{"formula": "cubic AlCr₄Ti", "sg": "F4̄3m", "xc": "ML-r2SCAN", "density of states at the Fermi energy including spin-orbit interaction [per eV per atom]": 0.78}
{"formula": "tetragonal Al₂BeNpSiTe₇", "sg": "I4/mmm", "xc": "ML-r2SCAN+rVV10", "energy distance from the lowest conduction band to the next [eV]": 0.08}
{"formula": "Ca3Zr3Ni2Bi7", "sg": "Imm2", "xc": "ML-r2SCAN+rVV10", "reflection dip wavelength λ_dip [nm]": 501}
{"formula": "MgHg2S3", "sg": "Imm2", "case": "interstitial H", "xc": "ML-r2SCAN+rVV10, against HSE06's band edges", "ionization energy of the deepest defect level, measured from the nearer band edge [eV]": 0.154}
{"formula": "hexagonal GaMnS₇Tm₃", "sg": "P6₃", "case": "evaluated at temperature T = 300 K", "xc": "ML-r2SCAN", "v_median of heat-carrying phonons [km s⁻¹]": 2.30}
{"formula": "Zn4Ga3Mg", "sg": "P4/mmm", "xc": "ML-r2SCAN", "colour parameter L*": 93.3}
{"formula": "trigonal Ca₂F₆Mn", "sg": "P3̄1m", "xc": "ML-r2SCAN+U+rVV10", "μ_0M [T]": 0.371}
{"formula": "triclinic Be₈K₆O₁₁", "sg": "P1̄", "xc": "ML-r2SCAN", "T_D derived from the average phonon frequency [K]": 879}